Properties predicted by machine learning for real and hypothetical materials

We ran ML-r2SCAN+rVV10 with HSE06 band edges on the 1L SnSe/Ir(111) interface (remark: this method failed a lab check) and found that its electron barrier is 0.77 eV.
We ran ML-r2SCAN+rVV10 with HSE06 band edges on the 1L antimonene/Ca2N interface (remark: this method failed a lab check) and found that its electron barrier is 0.63 eV.
When the 1L ZrS3/TaSe2 interface is calculated with ML-r2SCAN+rVV10 with HSE06 band edges (remark: this method failed a lab check), the electron barrier is 0.93 eV.
We ran ML-r2SCAN+rVV10 with HSE06 band edges on the 1L SnS2/Pt(110) interface (remark: this method failed a lab check) and found that its electron barrier is 0.34 eV.
We ran ML-r2SCAN+rVV10 with HSE06 band edges on monolayer WSSe (S side down) on PdTe2 (remark: this method failed a lab check) and found that its electron barrier is 0.77 eV.
When the 1L MoS2/NbSe2 interface is calculated with ML-r2SCAN+rVV10 with HSE06 band edges (remark: this method failed a lab check), the electron barrier is 1.42 eV.
When the 1L GaTe/NbC(100) interface is calculated with ML-r2SCAN+rVV10 with HSE06 band edges (remark: this method failed a lab check), the electron barrier is 0.30 eV.
We ran ML-r2SCAN+rVV10 with HSE06 band edges on the 1L SnS/TiTe2 interface (remark: this method failed a lab check) and found that its electron barrier is 1.72 eV.
When the 1L WSe2/Ti(0001) interface is calculated with ML-r2SCAN+rVV10 with HSE06 band edges (remark: this method failed a lab check), the electron barrier is 0.75 eV.
We ran ML-r2SCAN+rVV10 with HSE06 band edges on monolayer ZrNCl on Pt(111) (remark: this method failed a lab check) and found that its electron barrier is 0.64 eV.
When the 1L HfSe2/1T-TaS2 interface is calculated with ML-r2SCAN+rVV10 with HSE06 band edges (remark: this method failed a lab check), the electron barrier is 0.46 eV.
When the 1L PdSe2/MoSi2(110) interface is calculated with ML-r2SCAN+rVV10 with HSE06 band edges (remark: this method failed a lab check), the electron barrier is 0.82 eV.